# Neural-network predictions

LaInGeS4 (P21), Nb on Ge's site, in the growth that favours it most by ML-r2SCAN+rVV10 with HSE06 band edges (remark: further charges may be stable) => midgap formation energy 1.4 eV
Cs2CaCdP2 (P-4m2), P-on-Cs antisite defect, in the growth that favours it most by ML-r2SCAN+rVV10 with HSE06 band edges (remark: further charges may be stable) => midgap formation energy 2.0 eV